Estimates, from a fitted model

Columns: ML-estimated volume per atom [Å³]; ML-estimated enthalpy of formation from the elements [eV atom⁻¹]
ThMn 22.9 -0.10
Rh$_{0.92}$U$_{0.08}$Sb (Pnma) 18.90 -0.55
CsUF5 (P21/c) 18.73 -3.75
UZn3P2Pb3O14 (P321) 14.41 -2.19
U$_{0.5}$Np$_{0.5}$O$_{2}$ (Fm$\bar{3}$m) 13.55 -3.71
UPdBi 25.0 -0.60
Th$_{2}$S 26.6 -1.30
Rb$_{2}$Th$_{3}$ZnMo$_{8}$O$_{32}$ 16.16 -2.46
SiThS 21.4 -1.52
U$_{3}$Al$_{5}$H$_{8}$Se$_{16}$ (P2$_{1}$/m) 22.8 -0.86
UHfB 16.83 -0.44
USbP 22.8 -0.84
Pu$_{3}$Cu$_{4}$ 19.07 -0.17